Formula  Space group  System  Method  Remark  Result
Ba2MnTaO6 (101)  I4/mmm  from the bulk band edges  ML-r²SCAN+U  -  ionization potential 3.84 eV
amorphous (SiO2)0.78(Sc2O3)0.22  -  -  ML-r²SCAN  a learned potential made the glass  estimated gap with tail states 4.31 eV
interface of Al0.125In0.875P with Cd0.3125Mg0.6875S0.4375Se0.5625 grown on InP(001)  -  -  ML-HSE06 + SOC  this method failed a lab check  hole barrier from the first layer into the second 1.11 eV
Na2ZnV2O7  P-421m  -  ML-r²SCAN  without LO-TO splitting  top optical phonon 972 cm⁻¹
La impurity in Mo at T = 550 K  -  -  ML-r²SCAN  -  free energy of segregation to grain boundaries -2.16 eV
Sc3In on amorphous HfO2  -  -  ML-r²SCAN  a learned potential made the glass; this method failed a lab check  effective work function 3.35 eV
ScMg2Ni9  R-3m  (10-17) surface  ML-RPBE  -  adsorption energy of CO by RPBE -1.88 eV
VN contact to ZnTe(110)  -  -  ML-r²SCAN with HSE06 band edges  this method failed a lab check  electron barrier 1.30 eV
amorphous Hf52Ta30B18 oxide  -  -  ML-r²SCAN+rVV10  a learned potential made the glass  formation energy -3.29 eV/atom
C8H8Fe2N8 (100)  C2/c  -  ML-r²SCAN+rVV10  -  surface energy 0.26 J/m²
TaNSe  R-3m  -  ML-r²SCAN+rVV10  -  hole mass 0.65 m_e
FeCo7Sn7Mo3Pd7O34  P-1  (-111) surface  ML-r²SCAN  -  work function 5.00 eV
AgTiF6  C2/m  (010) surface  ML-r²SCAN+rVV10  -  surface energy 0.28 J/m²
amorphous Ge23Si24S53  -  -  ML-r²SCAN+rVV10  a learned potential made the glass  density 2.58 g/cm³
amorphous (ZnO)0.429(Ga2O3)0.13(WO3)0.226(GeO2)0.215  -  -  ML-r²SCAN+rVV10  a learned potential made the glass  density 5.45 g/cm³
Bi2CoPtO8  Cmmm  -  ML-r²SCAN+U  -  estimated band gap 0.00 eV